Estimates, from a fitted model

compound | ML-estimated lattice parameter a [Å]
Cs1.86Rb0.14PtC2 [P-3m1] is 5.80
LiCsO [I4/mmm] is 4.07
PbPr3I3 [I4_132] is 12.0
CePdBi0.75Sb0.25 [F-43m] is 7.0
MoNaCsO4 [P6_3] is 6.8
Ce0.41Tb0.59O1.915 [Fm-3m] is 5.58
Pt2Pr5Ru3 [I213] is 8.2
BiMo7O24 [P4/nmm] is 7.1